Predictions of a model fitted to DFT for real and hypothetical materials (not simulated directly):

Ca4Pt7Ge6 in Im-3m by ML-PBEsol+SOC → electrical resistivity at 300 K 37 μΩ·cm
ErIn3Te4 in Pm-3n by ML-r2SCAN → electrical resistivity at 300 K 102 μΩ·cm
Sc2Mg2Ag in I4/mmm by ML-PBEsol → electrical resistivity at 300 K 32 μΩ·cm
RhSc2Si in Amm2 by ML-r2SCAN → electrical resistivity at 300 K 60 μΩ·cm
Zn2C in P-31m by ML-PBEsol+SOC → electrical resistivity at 300 K 20 μΩ·cm
NbFeSn2 in I4mm by ML-PBEsol → electrical resistivity at 300 K 75 μΩ·cm
FeTiV4 in P6/mmm by ML-r2SCAN → electrical resistivity at 300 K 41 μΩ·cm
ZrLaP2 in R-3m by ML-r2SCAN → electrical resistivity at 300 K 23 μΩ·cm